Machine-learning estimates, not calculations

estimated r²SCAN+rVV10 predicts that the TiTe$_{2}$ (0001) [P$\bar{3}$m1]/TaRu (101) [P4/mmm] interface has a W$_{sep}$ of 1.61 J/m2. estimated r²SCAN+rVV10 gives the BaMoO$_{3}$ (111) [Pm$\bar{3}$m]/NaCl (110) [Fm$\bar{3}$m] interface (remark: this method failed a lab check: work of separation) a W$_{sep}$ of 0.79 J/m2. estimated r²SCAN+rVV10 predicts that the Ag$_{2}$F (01$\bar{1}$1) [P$\bar{3}$m1]/ScB$_{12}$ (110) [Fm$\bar{3}$m] interface has a W$_{sep}$ of 2.56 J/m2. estimated r²SCAN+rVV10 predicts that the Ti$_{2}$AlN (10$\bar{1}$0) [P6$_{3}$/mmc]/BaMoO$_{3}$ (100) [Pm$\bar{3}$m] interface has a W$_{sep}$ of 1.95 J/m2.